Learned estimates of DFT results (not first-principles results)

Q: What does ML-r²SCAN with HSE06 band edges give for Nb3Au in contact with gallium nitride (000-1) (remark: this method failed a lab check)?
A: The electron Schottky barrier is 0.9 eV.